Neural-network predictions for possibly hypothetical materials (not calculations)

When Ga₇As₅Te₃ (space group Cc, #9) is calculated with ML-r2SCAN+rVV10, the Young modulus is 91 GPa.
When Ac₄N₇ (space group Amm2, #38) is calculated with ML-r2SCAN, the largest intraband plasma frequency is 2.56 eV.
We ran ML-r2SCAN shifted to the HSE06 gap on Rb₃Sr₃V₂Te₄I₁₃ (space group C2/m, #12) and found that its real part of the complex refractive index at 589 nm is 2.39.
When GdMgScZnAg₂O₈ (space group Pnma, #62) is calculated with ML-r2SCAN + spin-orbit coupling, the valence-band spin-splitting energy is 0.00 meV.
When HfSc₆TiNb (space group I4₁/a, #88) is calculated with ML-r2SCAN, the magnetic moment per atom is 0.001 μB/atom.
When Ge0.96875Sn0.03125/Al0.75Ga0.25As0.6875Sb0.3125 on InAs(001) is calculated with ML-HSE06 + spin-orbit coupling, the estimated band gap of Al₀.₇₅Ga₀.₂₅As₀.₆₈₇₅Sb₀.₃₁₂₅ is 1.15 eV.
We ran ML-r2SCAN+U on AlGeMoO6 (space group P42nm) and found that its zero-point vibrational energy is 83 meV per atom.
We ran ML-r2SCANh on Ag₂Mn₃Te₄ (space group I4̄2m, #121) and found that its largest site-resolved magnetic moment is 4.4 μB.
We ran ML-r2SCAN+rVV10 on Fd-3m Ti2C(100) on Pm-3m ScAl3(100) and found that its junction contact potential is -0.40 eV.
We ran ML-r2SCAN on Gd₂Si₂O₇ (space group C2/m, #12) and found that its elastic stiffness C12 is 87 GPa.
We ran ML-r2SCAN on BaPt2Cd4 (space group P42/mnm) and found that its imaginary part of the interband dielectric function at 5 eV is 4.24.
When ZrPd₄Ir (space group F4̄3m, #216) is calculated with ML-r2SCAN, the density of electronic states at εF is 0.73 per eV per atom.
When TiIrMoFe (space group P4mm, #99) is calculated with ML-r2SCAN, the Weiss constant θ is 669 K.
We ran ML-r2SCAN+U shifted to the HSE06 gap on KTiCl4 (space group Cmcm) and found that its real part of the complex refractive index at 589 nm is 1.78.
When BaCoMoO₆ (space group P312, #149) is calculated with ML-r2SCAN+U and HSE06, the hydrostatic piezoelectric strain coefficient (magnitude) is 0.06 pC/N.
When C on P's site in P (space group Cmce) is calculated with ML-HSE06 (remark: further charges may be stable), the (0/-1) charge transition level below the CBM is 0.35 eV.